# Output of a DFT surrogate

We ran ML-DFT-r2SCAN on orthorhombic Sr2Ca4Dy3Nb3O18 in P2_12_12 and found that its sum of IR intensities is 32002 km/mol.